Estimates from a network trained on simulations for possibly hypothetical materials (not simulated directly)

Within ML-r2SCAN with HSE06 band edges, La incorporated on the Be sublattice (La_Be) in antifluorite beryllium carbide (at the chemical potential limit most favorable to the defect) (remark: further charges may be stable) is found to have an energy of formation for net charge -1 with the electron chemical potential at the VBM of 8.81 eV.
Within ML-r2SCAN+rVV10 with HSE06 band edges, Sb incorporated on the Te sublattice (Sb_Te) in monoclinic AlYTe3 (Cc) (at the chemical potential limit most favorable to the defect) (remark: further charges may be stable) is found to have an energy of formation for net charge -1 with the electron chemical potential at the VBM of 1.83 eV.
Vanadium incorporated on the W sublattice in monoclinic WCu3KS4 (P2) (at the chemical potential limit most favorable to the defect) was studied in ML-r2SCAN with HSE06 band edges (remark: further charges may be stable), where its energy of formation for net charge -1 with the electron chemical potential at the VBM equals 1.21 eV.
Sb on the Ga site (Sb_Ga) in tetragonal AlGa2Sb3 (I-4m2) (at the chemical potential limit most favorable to the defect) was studied in ML-r2SCAN+rVV10 with HSE06 band edges (remark: further charges may be stable), where its energy of formation for net charge -1 with the electron chemical potential at the VBM equals 2.92 eV.
S incorporated on the F sublattice (S_F) in orthorhombic Mg5B3O9F (Pnma) (at the chemical potential limit most favorable to the defect) was studied in ML-r2SCAN with HSE06 band edges (remark: further charges may be stable), where its energy of formation for net charge -1 with the electron chemical potential at the VBM equals 6.76 eV.
Al incorporated on the Pa sublattice (Al_Pa) in monoclinic PaNa3O4 (P2/c) (at the chemical potential limit most favorable to the defect) was studied in ML-r2SCAN with HSE06 band edges (remark: further charges may be stable), where its energy of formation for net charge -1 with the electron chemical potential at the VBM equals 3.73 eV.
Within ML-r2SCAN+rVV10 with HSE06 band edges, F incorporated on the O sublattice (F_O) in monoclinic Cd9ScRbTe7O6 (P21) (at the chemical potential limit most favorable to the defect) (remark: further charges may be stable) is found to have an energy of formation for net charge -1 with the electron chemical potential at the VBM of 2.03 eV.
Al incorporated on the Mg sublattice (Al_Mg) in tetragonal copper magnesium tin sulfide (I-42m) (at the chemical potential limit most favorable to the defect) was studied in ML-r2SCAN with HSE06 band edges (remark: further charges may be stable), where its energy of formation for net charge -1 with the electron chemical potential at the VBM equals 2.78 eV.